Machine-learning estimates, not calculations

1. TbHg(110)/rhombohedral LaAlO3(11-20) stack: ML-predicted r2SCAN+rVV10 (remark: this method failed a lab check: work of separation) work of separation 1.9 J/m^2